Calculated results with some random noise added

Q: What does approximate hybrid DFT (HSE06) give for a hafnium–hafnium defect pair (Hf_Al–Hf_Al) in theta-Al2O3?
A: The E_CBM - E(+2/+1) is 1.73 eV.

Task: estimate the approximate hybrid DFT (HSE06) result for Sr on Hf's site next to Ta on Hf's site in HfO2 (space group Pca21) (remark: the host may rearrange around Sr_Hf–Ta_Hf(+1)).
Answer: E_CBM - E(+1/-1) 4.75 eV